Crystal, Symmetry, Case, Theory, Remark, Result
amorphous Si57Al26Na17 oxide, -, -, ML-r²SCAN with HSE06's shift, a learned potential made the glass; this method failed a lab check, estimated Tauc band gap 6.44 eV
"HgxCd1−xS (x = 0.0625)/In0.25Al0.75As0.4375Sb0.5625 heterojunction, strained to In0.5625Al0.4375Sb (001)", -, -, ML-HSE06 + spin-orbit coupling, this method failed a lab check, valence-band edge of Hg0.0625Cd0.9375S above that of In0.25Al0.75As0.4375Sb0.5625 -1.15 eV
hexagonal Zn2In2O5 (zinc indium oxide), P63/mmc, -, ML-r²SCAN, -, modulus of rigidity (G) 46.4 GPa
rhombohedral zinc metagermanate (ZnGeO3), R-3, "Zn vacancy migration, ion charge: 2, path: the easiest", ML-r²SCAN on a learned potential's paths, -, migration energy ΔE_m 0.71 eV